Learned estimates of DFT results for real and hypothetical materials (not calculations):

Q: What does ML-r2SCAN with HSE06 band edges give for the point defect Mo_V in CaV₂O₆ (calcium metavanadate) [C2/m] (remark: further charges may be stable)?
A: The trap level Et − Ev (+1/0) is 3.39 eV.

Task: estimate the ML-DD-RSH-CAM result for the point defect Hᵢ in TlTaS₃ [Pnma] (remark: further charges may be stable).
Answer: trap level Et − Ev (+1/0) 1.13 eV

Q: What does ML-HSE06 give for the point defect Ba_Rb in RbTlO₂ [R3̄m] (remark: further charges may be stable)?
A: The trap level Et − Ev (+1/0) is 1.97 eV.

Task: estimate the ML-HSE06 result for Te vacancy in Sc3Co3TeSe2 [F-43m] (remark: further charges may be stable).
Answer: trap level Et − Ev (+1/0) 0.65 eV

Q: What does ML-HSE06 give for the point defect Luᵢ in Lu₃YO₆ [R3̄] (remark: further charges may be stable)?
A: The trap level Et − Ev (+1/0) is 5.39 eV.

Task: estimate the ML-HSE06 result for the point defect Pd_Al in LiVCoAl [F4̄3m] (remark: further charges may be stable).
Answer: trap level Et − Ev (+1/0) 0.49 eV

Q: What does ML-HSE06 give for the point defect Va_O in SrTi₂O₅ [Cmcm] (remark: further charges may be stable)?
A: The trap level Et − Ev (+1/0) is 3.97 eV.

Task: estimate the ML-HSE06 result for the point defect Cl_S in Ag₂In₂Se₃S [C2] (remark: further charges may be stable).
Answer: trap level Et − Ev (+1/0) 1.14 eV